Formula	Space group	Functional	Remark	Result
K₆Ni₃C₁₂N₄O₈	R3, rhombohedral	ML-DFT-r2SCAN	-	effective hole mass 9.2 m0
K₃P(0001)/LiCl(100) stack	-	ML-r²SCAN+rVV10	this method failed a lab check	work of separation W_sep 0.13 J m-2
a-B₈Ge₂₆Se₄₅Te₂₁	-	ML-r²SCAN+rVV10	a learned potential made the glass	ΔE_form -0.15 eV/atom
IrGe in contact with β-Ga₂O₃(010)	-	ML-DFT-r2SCAN	-	interface energy 1.57 J m-2